Machine-learning estimates, not calculations

## SiGe, interstitial C atom with charge +2, ordered zinc-blende
ML-r2SCAN results
energy barrier for diffusion (excluding formation): 0.8 eV

## ZrO2 (space group P21/c), Au migration by the interstitial mechanism, monoclinic, charge +2
estimated r2SCAN results
energy barrier for diffusion (excluding formation): 3.01 eV

## rutile GeO2, As interstitial with charge +1
ML-estimated r2SCAN results
activation energy for migration: 0.91 eV

## hexagonal La2O3, Se(O) diffusing via V(O) in charge state +2
ML-estimated r2SCAN results
migration enthalpy: 1.73 eV

## SiC (space group P63mc), N(C) diffusing via V(C) with charge +1, 4H
ML-HSE06 results
migration energy: 4.07 eV